Approximate values: calculated results with some random noise added.

Method: approximate r²SCAN; property: energy of an interstitial at the interface relative to the main interface site; structure: H as an interstitial at the interface of In0.5Ga0.5As on InP(001) (1.43×10¹⁴ per cm²); value: 0.1 eV.
Property: E_rel (Ga site, Al0.25Ga0.75As atomic layer 2, main interface site = 0); system: a substitutional Sc impurity (Al or Ga site) at the Al0.25Ga0.75As/GaAs(001) interface (1.56×10¹⁴ per cm²); approximate HSE value: -0.01 eV.
Approximate r²SCAN predicts the energy at the substitutional site in the second Ge atomic layer relative to the main interface site for the Ge/Si(110) heterostructure with an interfacial Ge or Si atom replaced by Te (1.59×10¹⁴ per cm²) to be 0.04 eV.
Within the approximate HSE approximation, the site energy when replacing germanium in the interior of Si0.75Ge0.25, with the main interface site taken as zero for selenium occupying germanium or silicon sites at the interface of silicon grown on (001)-oriented Si0.75Ge0.25 (1.66×10¹⁴ per cm²) (remark: the alloy is an ordered stand-in) takes the value 0.02 eV.
The entry for P in place of Ge at the interface of GaAs on Ge(110) (1.46×10¹⁴ per cm²) records the approximate HSE total energy with the impurity replacing Ge in the interior of Ge minus that with it at the main interface site as 0.09 eV.
Note that the approximate r²SCAN energy at the substitutional site in the second Si atomic layer relative to the main interface site for the Ge/Si(110) heterostructure with an interfacial Ge or Si atom replaced by C (1.59×10¹⁴ per cm²) is 0.00 eV.
The E_rel (Si site, Si0.75Ge0.25 atomic layer 2, main interface site = 0) that approximate HSE assigns to aluminum occupying germanium or silicon sites at the interface of silicon grown on (001)-oriented Si0.75Ge0.25 (1.66×10¹⁴ per cm²) (remark: the alloy is an ordered stand-in) is about 0.02 eV.
If you need the total energy with the impurity replacing Si in the interior of Si minus that with it at the main interface site for the Ge/Si(111) heterostructure with an interfacial Ge or Si atom replaced by C (1.95×10¹⁴ per cm²), approximate r²SCAN gives about 0.1 eV.
Next is interstitial Li at the Ge/Si(110) interface (1.59×10¹⁴ per cm²), where approximate r²SCAN puts the relative energy of an interstitial in bulk silicon (main interface site as zero) at 0.01 eV.
Method: approximate r²SCAN; property: energy at the substitutional site in the second Ge atomic layer relative to the main interface site; structure: substitutional P on the Ge site at the GaAs/Ge(001) interface (1.55×10¹⁴ per cm²); value: about -0.03 eV.
The predicted E_rel of an interstitial in the GaN interior vs. the main interface site for Cu as an interstitial at the interface of AlN on GaN(0001) (2.85×10¹⁴ per cm²), using approximate HSE, is -0.20 eV.
Within approximate r²SCAN, the energy of an interstitial at the interface relative to the main interface site for Ge on (001)-oriented Si0.25Ge0.75 with N occupying Ge or Si lattice sites at the interface (1.59×10¹⁴ per cm²) (remark: another sort of site lies lower; the alloy is an ordered stand-in) comes to about -1.17 eV.
We consider the Ge/Si(001) heterostructure with an interfacial Ge or Si atom replaced by C (1.69×10¹⁴ per cm²), for which the approximate r²SCAN energy at the substitutional site in the second Si atomic layer relative to the main interface site is about -0.05 eV.
